Surrogate-model predictions for real and hypothetical materials (not simulated directly).

crystal; symmetry; theory; predicted energy band gap [eV]
ordered CsMg₀.₅Hg₀.₅Br₃; Fm3̄m; ML-HSE06 hybrid DFT; 1.58